1. Fddd SrN6(001) on P21/c Bi2O3(10-1): ML-r2SCAN+rVV10 with HSE06 band edges band offset VBM(SrN₆) − VBM(Bi₂O₃) -1.01 eV
2. P2/c GdTaO4(010) on Cmm2 V2MoO8(010): ML-r2SCAN+rVV10 with HSE06 band edges (remark: 4f levels left out) band offset VBM(GdTaO₄) − VBM(V₂MoO₈) -0.64 eV
3. cubic CuI(110) on tetragonal AlInAs₂(001) [zincblende (100)], fit 2: ML-r2SCAN+rVV10 with HSE06 band edges band offset VBM(CuI) − VBM(AlInAs₂) -0.09 eV
4. hexagonal SrAgP(0001) on rhombohedral InSe(0001): ML-r2SCAN+rVV10 with HSE06 band edges band offset VBM(SrAgP) − VBM(InSe) 1.39 eV
5. orthorhombic ScAlN₂(010) [wurtzite (10-10)] on cubic BaF₂(111): ML-r2SCAN+rVV10 with HSE06 band edges band offset VBM(ScAlN₂) − VBM(BaF₂) 5.11 eV
6. orthorhombic ZnSiN₂(010) on monoclinic ScNbO₄(010): ML-r2SCAN+rVV10 with HSE06 band edges band offset VBM(ZnSiN₂) − VBM(ScNbO₄) 1.65 eV
7. trigonal SnS₂(0001) on monoclinic SrBi₂O₄(100), fit 2: ML-r2SCAN+rVV10 with HSE06 band edges band offset VBM(SnS₂) − VBM(SrBi₂O₄) -1.39 eV
8. monoclinic NdSe₂(100) on cubic SrS(100), fit 2: ML-r2SCAN+rVV10 with HSE06 band edges (remark: 4f levels left out) band offset VBM(NdSe₂) − VBM(SrS) 0.71 eV
9. rhombohedral Ga₂O₃(101̄1) on rhombohedral CuGaO₂(011̄2), fit 2: ML-r2SCAN+rVV10 with HSE06 band edges band offset VBM(Ga₂O₃) − VBM(CuGaO₂) -2.75 eV
10. rhombohedral Fe₂O₃(101̄1) on 4H SiC(112̄0): ML-r2SCAN+rVV10 with HSE06 band edges band offset VBM(Fe₂O₃) − VBM(SiC) -1.19 eV
11. cubic KMgF₃(100) on cubic Ge(110): ML-r2SCAN+rVV10 with HSE06 band edges band offset VBM(KMgF₃) − VBM(Ge) -4.86 eV
12. I4/mmm Cs2HgO2(001) on P63/mmc BaAgSb(11-20): ML-r2SCAN+rVV10 with HSE06 band edges band offset VBM(Cs₂HgO₂) − VBM(BaAgSb) -2.24 eV